Estimated by a model fitted to DFT

F_int in the -1 charge state in tetragonal SrTiO3 was studied in ML-r2SCAN, where its migration barrier equals 1.05 eV. Within estimated HSE06, a single Nb atom replacing Hf with the Li-on-Hf substitution as its nearest neighbour in monoclinic HfO2 is found to have a fixed-charge binding energy (q = -2) of 1.01 eV. The nearest-neighbour pair of one Cu atom in place of a host Si atom and a vacancy left by a missing Si atom in hafnon, HfSiO4 was studied in estimated HSE06 (remark: shallow levels aren't counted), where its transition level above valence band (-3/-6) equals 3.62 eV. Within ML-estimated HSE06, Sc occupying one Mg site adjacent to S on the O sublattice in MgO (space group Fm-3m) (remark: shallow levels aren't counted) is found to have a transition level above valence band (+3/+1) of 0.12 eV. Within ML-predicted HSE06, Si at an O site beside substitutional Mg on the Al sublattice in rhombohedral LaAlO3 is found to have a binding energy (positive if they attract) (Mg_Al(-1) + Si_O(-1) → Mg_Al–Si_O(-2)) of -0.16 eV. Within surrogate HSE06, a single Na atom replacing Ga as a nearest neighbour of one Mn atom in place of a host Ga atom in hexagonal GaN (remark: shallow levels aren't counted) is found to have a (-1/-2) level measured from the valence band maximum of 1.8 eV. A nearest-neighbor pair of substitutional C on the Ga sublattice and Br in place of one O atom in β-Ga2O3 (space group C2/m) was studied in ML-HSE06, where its binding energy (positive if they attract) (Fermi level at mid-gap) equals 0.46 eV. The first-neighbour pair formed by P occupying one O site and a single Mg atom replacing Si in α-quartz SiO2 was studied in ML-estimated HSE06 (remark: shallow levels aren't counted), where its -2/-3 level, VBM-referenced equals 6.13 eV. The C_N-Sc_B pair in h-BN was studied in ML-estimated HSE06, where its binding energy (positive if they attract) (Fermi level at mid-gap) equals 0.07 eV. Within ML-HSE06, a nearest-neighbor pair of a Sb_Zr substitution and a C atom occupying an O site in monoclinic ZrO2 is found to have a binding energy associated with C_O(+4) + Sb_Zr(+1) → C_O–Sb_Zr(+5) of 0.26 eV. Within ML-estimated r2SCAN, C on Co moving with a neighbouring V_Co in CoSi2 (space group Fm-3m) (fluorite-type) is found to have a rate-limiting migration barrier of 2.98 eV. Substitutional B on the Ga site and the Mo_Ga substitutional defect side by side in zinc-blende GaAs was studied in ML-HSE06, where its complex binding energy, B_Ga(0) + Mo_Ga(0) → B_Ga–Mo_Ga(0) equals 0.07 eV. Pt migration by the interstitial mechanism in Si (space group Fd-3m) (diamond-cubic, charge +2) was studied in surrogate r2SCAN, where its hopping barrier for long-range diffusion equals 0.75 eV. The Fe_Zn-K_i pair in wurtzite ZnO was studied in ML-estimated HSE06, where its charge-conserving binding energy for Fe_Zn(+1) + K_i(+1) → Fe_Zn–K_i(+2) equals -0.45 eV. Within ML-HSE06, the nearest-neighbour pair of the W_Si substitutional defect and the Si interstitial in SiGe, ordered as zinc blende (the real alloy is random) is found to have a binding energy (positive if they attract) (W_Si(+1) + Si_i(0) → W_Si–Si_i(+1)) of 1.03 eV. One Ca atom in place of a host In atom next to the Ti-on-Ga substitution in CuAu-I ordered InGaAs2 (space group P-4m2) (an ordered alloy) was studied in surrogate HSE06, where its binding energy (positive if they attract) (Ca_In(-1) + Ti_Ga(+1) → Ca_In–Ti_Ga(0)) equals 0.28 eV. The Ca_Si-V_Zr pair in ZrSiO4 (space group I41/amd) was studied in ML-predicted HSE06, where its binding energy (positive if they attract) (Ca_Si(0) + v_Zr(+1) → Ca_Si–v_Zr(+1)) equals 3.06 eV. The C_Al-N_O pair in θ-Al2O3 was studied in ML-HSE06 (remark: shallow levels aren't counted), where its +4/+2 level below the conduction band minimum equals 5.9 eV. A nearest-neighbor pair of Re at a La site and Mo replacing a La atom in hexagonal La2O3 was studied in surrogate HSE06, where its defect-pair binding energy for Mo_La(0) + Re_La(0) → Mo_La–Re_La(0) equals 0.92 eV. Within surrogate HSE06, an extra Cu atom between lattice sites with the K_i defect as its nearest neighbour in 4H-SiC (space group P63mc) is found to have a pair binding energy at total charge +2 of -0.15 eV. Sb_i with charge +1 in Ge (diamond-cubic) was studied in estimated r2SCAN, where its migration barrier equals 0.91 eV. Within ML-estimated HSE06, the nearest-neighbour pair of the Cd-on-Zn substitution and Ti on the In sublattice in InGaZnO4 (space group P2/m) (an ordered alloy) is found to have a binding energy for all-neutral constituents of 0.12 eV. The Cu_i-K_i pair in C-type Y2O3 was studied in ML-predicted HSE06, where its binding energy (positive if they attract) (Cu_i(+1) + K_i(+1) → Cu_i–K_i(+2)) equals -0.11 eV. Interstitially diffusing Br [+3] in ZnS (space group F-43m) (zinc-blende) was studied in ML-predicted HSE06, where its rate-limiting migration barrier equals 1.22 eV. Cr_int(+3) in CdTe (space group F-43m) (zinc-blende) was studied in ML-predicted r2SCAN, where its migration barrier equals 0.97 eV. C migration by the vacancy mechanism in GeO2 (space group P3121) (α-quartz, on O's site, paired with a vacancy of O, charge +2) was studied in ML-HSE06, where its activation energy for migration equals 2.87 eV. Within ML-predicted HSE06, a single Ga atom replacing Si paired with O at an interstitial site at nearest-neighbour distance in β-Si3N4 is found to have a complex binding energy for total charge -3 of -0.96 eV. Within ML-HSE06, one N atom in an interstitial position as a nearest neighbour of an extra Co atom between lattice sites in wurtzite AlN is found to have an energy released by the reaction Co_i(+2) + N_i(+1) → Co_i–N_i(+3) of -0.55 eV. Within surrogate HSE06, C on F's site next to a vacancy of Ca in CaF2 (space group Fm-3m) is found to have a fixed-charge binding energy for C_F(+2) + v_Ca(-2) → C_F–v_Ca(0) of 3.41 eV. Within ML-estimated HSE06, the interstitial P atom in charge state +5 in Cu2O (cuprite) is found to have an activation energy for migration of 1.61 eV. A complex of Nb replacing a Sn atom and Nb substituting for Sn in α-SnO was studied in ML-predicted HSE06, where its equilibrium binding energy at the conduction band's bottom equals -0.15 eV. Within ML-HSE06, the Sn_In substitutional defect next to Zr at a site normally held by In in cubic InP (space group F-43m) is found to have a fixed-charge binding energy (q = +2) of -0.28 eV.